Estimated by a model fitted to DFT

Crystal & Symmetry & System & Theory & Result \\
\hline
α-Al2O3 & R-3c & Be on Al's site next to Zr on Al's site & ML-HSE06 & E$_{bind}$ for Be$_{\mathrm{Al}}$[-] + Zr$_{\mathrm{Al}}$[0] ⇌ (Be$_{\mathrm{Al}}$-Zr$_{\mathrm{Al}}$)[-] (isolated defects minus complex) 0.37 eV \\
ceria (CeO$_2$) & - & iron in an interstitial position next to a phosphorus-on-cerium substitution & surrogate HSE06 & E$_{bind}$ for neutral pair from neutral constituents (isolated defects minus complex) 1.65 eV \\
B4 ZnO & - & hydrogen in an interstitial position next to a hafnium-on-zinc substitution & ML-HSE06 & E$_{bind}$ for Fermi level in the middle of the gap (isolated defects minus complex) -0.91 eV \\
C & Fd$\bar{3}$m & titanium-vacancy complex & ML-estimated HSE06 & E$_{bind}$ for Ti$_{\mathrm{C}}$[0] + V$_{\mathrm{C}}$[-] ⇌ (Ti$_{\mathrm{C}}$-V$_{\mathrm{C}}$)[-] (isolated defects minus complex) 7.52 eV \\